Values estimated by a neural network for materials that may not exist (not calculations):

According to an ML model of a dielectric-dependent hybrid+SOC, the LaSc0.75Al0.25O3/SrGeO3 interface, coherently strained to (001)-oriented SrTiO3 (remark: this method failed a lab check) has a conduction band offset ΔEc (positive if lower in LaAl0.25Sc0.75O3) of -3.91 eV. According to an ML model of a dielectric-dependent hybrid+SOC, the β-Ga1.25Al0.75O3/β-AlGaO3 interface, coherently strained to (010)-oriented β-Ga2O3 (remark: this method failed a lab check) has a conduction band offset ΔEc (positive if lower in β-Al0.75Ga1.25O3) of 0.31 eV. According to an ML model of a dielectric-dependent hybrid+SOC, PbHfO3/KNbO3 on SrTiO3(001) (remark: this method failed a lab check) has a conduction band offset ΔEc (positive if lower in PbHfO3) of -1.00 eV. According to an ML model of a dielectric-dependent hybrid+SOC, the Ba0.5Sr0.5Sn0.5Ti0.5O3/PbZrO3 interface, coherently strained to (001)-oriented Ca0.5Pb0.5Zr0.5Ge0.5O3 (remark: this method failed a lab check) has a conduction band offset ΔEc (positive if lower in Ba0.5Sr0.5Sn0.5Ti0.5O3) of -0.62 eV. According to an ML model of a dielectric-dependent hybrid+SOC, β-Al0.5In0.25Ga1.25O3/β-Al1.5Ga0.5O3 on β-Al0.5In0.25Ga1.25O3(001) (remark: this method failed a lab check) has a conduction band offset ΔEc (positive if lower in β-Al0.5In0.25Ga1.25O3) of 1.03 eV. At the ML model of a dielectric-dependent hybrid+SOC level, β-In0.25Ga1.75O3/β-Al1.25Ga0.75O3 on β-Al0.75Ga1.25O3(001) (remark: this method failed a lab check) shows a conduction band offset ΔEc (positive if lower in β-In0.25Ga1.75O3) of 1.38 eV. According to an ML model of a dielectric-dependent hybrid+SOC, the SrSn0.25Zr0.75O3/LaY0.5Al0.5O3 interface, coherently strained to (001)-oriented NdGaO3 (remark: this method failed a lab check) has a conduction band offset ΔEc (positive if lower in SrZr0.75Sn0.25O3) of 0.91 eV. According to an ML model of a dielectric-dependent hybrid+SOC, the KNb0.75Ta0.25O3/BaGe0.5Ti0.5O3 interface, coherently strained to (001)-oriented KNbO3 (remark: this method failed a lab check) has a conduction band offset ΔEc (positive if lower in KTa0.25Nb0.75O3) of 1.36 eV. At the ML model of a dielectric-dependent hybrid+SOC level, β-Al1.25In0.25Ga0.5O3/β-Al0.75Ga1.25O3 on β-Al0.5Ga1.5O3(010) (remark: this method failed a lab check) shows a conduction band offset ΔEc (positive if lower in β-Al1.25In0.25Ga0.5O3) of 0.06 eV. At the ML model of a dielectric-dependent hybrid+SOC level, the β-Al1.25In0.5Ga0.25O3/β-Ga1.25Al0.75O3 interface, coherently strained to (001)-oriented β-Al0.75In0.25GaO3 (remark: this method failed a lab check) shows a conduction band offset ΔEc (positive if lower in β-Al1.25In0.5Ga0.25O3) of 0.18 eV. According to an ML model of a dielectric-dependent hybrid+SOC, the β-Ga1.25Al0.75O3/β-Ga0.5Al1.5O3 interface, coherently strained to (−201)-oriented β-Ga2O3 (remark: this method failed a lab check) has a conduction band offset ΔEc (positive if lower in β-Al0.75Ga1.25O3) of 0.63 eV. According to an ML model of a dielectric-dependent hybrid+SOC, the Sr0.5Ba0.5HfO3/Pb0.5Sr0.5SnO3 interface, coherently strained to (001)-oriented CaHf0.25Ti0.75O3 (remark: this method failed a lab check) has a conduction band offset ΔEc (positive if lower in Ba0.5Sr0.5HfO3) of -1.57 eV. According to an ML model of a dielectric-dependent hybrid+SOC, the LaScO3/KTaO3 interface, coherently strained to (001)-oriented La0.5Y0.5Al0.5Sc0.5O3 (remark: this method failed a lab check) has a conduction band offset ΔEc (positive if lower in LaScO3) of -2.59 eV. At the ML model of a dielectric-dependent hybrid+SOC level, the AgNbO3/SrHf0.75Zr0.25O3 interface, coherently strained to (001)-oriented SrZrO3 (remark: this method failed a lab check) shows a conduction band offset ΔEc (positive if lower in AgNbO3) of 2.79 eV. According to an ML model of a dielectric-dependent hybrid+SOC, β-AlIn0.5Ga0.5O3/β-Al1.5In0.5O3 on β-Ga2O3(001) (remark: this method failed a lab check) has a conduction band offset ΔEc (positive if lower in β-AlIn0.5Ga0.5O3) of 0.69 eV. At the ML model of a dielectric-dependent hybrid+SOC level, the β-Ga1.75Al0.25O3/β-Al0.75In0.5Ga0.75O3 interface, coherently strained to (001)-oriented β-AlIn0.25Ga0.75O3 (remark: this method failed a lab check) shows a conduction band offset ΔEc (positive if lower in β-Al0.25Ga1.75O3) of -0.17 eV. According to an ML model of a dielectric-dependent hybrid+SOC, the SrSn0.25Zr0.75O3/PbSnO3 interface, coherently strained to (001)-oriented Ba0.5Pb0.5TiO3 (remark: this method failed a lab check) has a conduction band offset ΔEc (positive if lower in SrZr0.75Sn0.25O3) of -2.21 eV. According to an ML model of a dielectric-dependent hybrid+SOC, the β-In0.5Al1.5O3/β-Ga1.25Al0.75O3 interface, coherently strained to (010)-oriented β-AlIn0.25Ga0.75O3 (remark: this method failed a lab check) has a conduction band offset ΔEc (positive if lower in β-Al1.5In0.5O3) of 0.01 eV. According to an ML model of a dielectric-dependent hybrid+SOC, the KNb0.25Ta0.75O3/Y0.5La0.5ScO3 interface, coherently strained to (001)-oriented BaZr0.5Sn0.5O3 (remark: this method failed a lab check) has a conduction band offset ΔEc (positive if lower in KTa0.75Nb0.25O3) of 2.57 eV. At the ML model of a dielectric-dependent hybrid+SOC level, β-Al0.25In0.25Ga1.5O3/β-Al1.5In0.25Ga0.25O3 on β-Al1.5In0.5O3(001) (remark: this method failed a lab check) shows a conduction band offset ΔEc (positive if lower in β-Al0.25In0.25Ga1.5O3) of 0.85 eV. At the ML model of a dielectric-dependent hybrid+SOC level, the β-Ga1.75In0.25O3/β-In0.5Al1.5O3 interface, coherently strained to (001)-oriented β-Ga2O3 (remark: this method failed a lab check) shows a conduction band offset ΔEc (positive if lower in β-In0.25Ga1.75O3) of 0.95 eV. According to an ML model of a dielectric-dependent hybrid+SOC, the BaSn0.75Hf0.25O3/SrHf0.25Zr0.75O3 interface, coherently strained to (001)-oriented LaSc0.25In0.75O3 (remark: this method failed a lab check) has a conduction band offset ΔEc (positive if lower in BaHf0.25Sn0.75O3) of 1.54 eV. According to an ML model of a dielectric-dependent hybrid+SOC, the Y0.5La0.5InO3/LaScO3 interface, coherently strained to (001)-oriented PbZr0.75Ti0.25O3 (remark: this method failed a lab check) has a conduction band offset ΔEc (positive if lower in La0.5Y0.5InO3) of 1.22 eV. According to an ML model of a dielectric-dependent hybrid+SOC, the CaZrO3/KNbO3 interface, coherently strained to (001)-oriented LaScO3 (remark: this method failed a lab check) has a conduction band offset ΔEc (positive if lower in CaZrO3) of -2.70 eV.